Machine-learning estimates, not calculations

Formula, Symmetry, System, Theory, Remark, Result
wurtzite AlN, P63mc, As on N's site next to Y on Al's site, ML-predicted HSE06, shallow levels aren't counted, E(+2/+3) - E_VBM 0.63 eV
monoclinic ZrO2, "P2_1/c, monoclinic", "migration of the hafnium interstitial, +3 charge state", estimated HSE06, -, migration barrier 2.38 eV